ML-r2SCAN+rVV10 with HSE06 band edges gives cubic Si(100) grown on rhombohedral CdCN2(01-12) a valence band offset ΔEv (positive if lower in the substrate) of 1.60 eV. ML-r2SCAN+rVV10 with HSE06 band edges predicts that F-43m AgI(110) on R3m BaTiO3(11-20) has a valence band offset ΔEv (positive if lower in the substrate) of 1.54 eV. ML-r2SCAN+rVV10 with HSE06 band edges gives Fm-3m RbI(110) on I-42d CuInS2(103) a valence band offset ΔEv (positive if lower in the substrate) of -1.57 eV. ML-r2SCAN+rVV10 with HSE06 band edges predicts that Amm2 La4O4Se3(100) on P4/mmm K2PdCl4(001) has a valence band offset ΔEv (positive if lower in the substrate) of 1.74 eV. ML-r2SCAN+rVV10 with HSE06 band edges predicts that cubic LaAlO3(110) grown on rhombohedral GaF3(01-12) has a valence band offset ΔEv (positive if lower in the substrate) of 3.55 eV. ML-r2SCAN+rVV10 with HSE06 band edges gives orthorhombic Ca3AsN(001) grown on cubic Si(110) a valence band offset ΔEv (positive if lower in the substrate) of 0.12 eV. ML-r2SCAN+rVV10 with HSE06 band edges predicts that hexagonal WSe2(0001) grown on orthorhombic Ta3N5(001) has a valence band offset ΔEv (positive if lower in the substrate) of -0.19 eV. ML-r2SCAN+rVV10 with HSE06 band edges gives P4/nmm WO3(001) on P63/mmc K3P(0001) a valence band offset ΔEv (positive if lower in the substrate) of -2.05 eV. ML-r2SCAN+rVV10 with HSE06 band edges predicts that cubic Lu2Ti2O7(110) grown on trigonal SiO2(10-11), fit 2 has a valence band offset ΔEv (positive if lower in the substrate) of 0.79 eV. ML-r2SCAN+rVV10 with HSE06 band edges gives hexagonal MoS2(0001) grown on orthorhombic LiC(011) a valence band offset ΔEv (positive if lower in the substrate) of 0.74 eV. ML-r2SCAN+rVV10 with HSE06 band edges predicts that monoclinic AlNbO4(001) grown on rhombohedral Sb2Te3(0001) has a valence band offset ΔEv (positive if lower in the substrate) of -3.56 eV. ML-r2SCAN+rVV10 with HSE06 band edges gives tetragonal ZnSnP2(110) grown on cubic K2Te(110), fit 2 a valence band offset ΔEv (positive if lower in the substrate) of 0.83 eV. ML-r2SCAN+rVV10 with HSE06 band edges gives P42/nmc ZrO2(100) on R-3m CuGaO2(01-12) a valence band offset ΔEv (positive if lower in the substrate) of -2.20 eV. ML-r2SCAN+rVV10 with HSE06 band edges predicts that Pm-3m KNiF3(100) on P42/mnm TiO2(100) has a valence band offset ΔEv (positive if lower in the substrate) of -0.83 eV. ML-r2SCAN+rVV10 with HSE06 band edges gives orthorhombic OsP2(101) grown on HfO2(110) (Pca21) a valence band offset ΔEv (positive if lower in the substrate) of 3.24 eV. ML-r2SCAN+rVV10 with HSE06 band edges predicts that P-3m1 SrMg2Sb2(10-11) on I4/mmm Ba2SnO4(001) has a valence band offset ΔEv (positive if lower in the substrate) of 3.23 eV. ML-r2SCAN+rVV10 with HSE06 band edges predicts that orthorhombic SiSe2(110) grown on orthorhombic OsSb2(010), fit 2 has a valence band offset ΔEv (positive if lower in the substrate) of -1.02 eV. ML-r2SCAN+rVV10 with HSE06 band edges predicts that Fm-3m K2O(111) on Immm RbO(011), fit 3 has a valence band offset ΔEv (positive if lower in the substrate) of 0.10 eV. ML-r2SCAN+rVV10 with HSE06 band edges predicts that orthorhombic Ba3P4(110) grown on cubic InP(100), fit 2 has a valence band offset ΔEv (positive if lower in the substrate) of 0.30 eV. ML-r2SCAN+rVV10 with HSE06 band edges gives cubic KZnF3(110) grown on tetragonal MgF2(110), fit 2 a valence band offset ΔEv (positive if lower in the substrate) of 1.52 eV. ML-r2SCAN+rVV10 with HSE06 band edges predicts that cubic CaS(100) grown on orthorhombic BiTaO4(010) has a valence band offset ΔEv (positive if lower in the substrate) of 1.23 eV. ML-r2SCAN+rVV10 with HSE06 band edges predicts that Fm-3m RbI(110) on P4/nmm BiOBr(001) has a valence band offset ΔEv (positive if lower in the substrate) of 1.77 eV. ML-r2SCAN+rVV10 with HSE06 band edges gives monoclinic Te2O5(001) grown on cubic Rb2TeCl6(111) a valence band offset ΔEv (positive if lower in the substrate) of -1.51 eV. ML-r2SCAN+rVV10 with HSE06 band edges predicts that cubic AlP(110) grown on monoclinic B4C(010) has a valence band offset ΔEv (positive if lower in the substrate) of 0.14 eV. ML-r2SCAN+rVV10 with HSE06 band edges predicts that P2/c InTaO4(11-1) on Cmce Ba2PdF6(100) has a valence band offset ΔEv (positive if lower in the substrate) of 0.06 eV. ML-r2SCAN+rVV10 with HSE06 band edges predicts that hexagonal Al5C3N(0001) grown on tetragonal Ca3BN3(110) has a valence band offset ΔEv (positive if lower in the substrate) of -0.60 eV. ML-r2SCAN+rVV10 with HSE06 band edges gives cubic MgRh2O4(100) grown on orthorhombic CaSnO3(100), fit 2 a valence band offset ΔEv (positive if lower in the substrate) of 1.80 eV. ML-r2SCAN+rVV10 with HSE06 band edges predicts that orthorhombic Ag2BaSnSe4(001) grown on hexagonal MoS2(0001) has a valence band offset ΔEv (positive if lower in the substrate) of 0.80 eV. ML-r2SCAN+rVV10 with HSE06 band edges predicts that I-42d CuAlTe2(110) on Fd-3m Ge(100) has a valence band offset ΔEv (positive if lower in the substrate) of -0.74 eV. ML-r2SCAN+rVV10 with HSE06 band edges gives trigonal MgBe2N2(10-11) grown on tetragonal Sr2TiO4(001) a valence band offset ΔEv (positive if lower in the substrate) of 2.01 eV. ML-r2SCAN+rVV10 with HSE06 band edges predicts that tetragonal SrMoO4(112) grown on monoclinic PbTi3O7(001) has a valence band offset ΔEv (positive if lower in the substrate) of -1.76 eV. ML-r2SCAN+rVV10 with HSE06 band edges gives P2/c MgWO4(11-1) on P-4m2 InGaAs2(100) [zincblende (110)] a valence band offset ΔEv (positive if lower in the substrate) of -3.70 eV.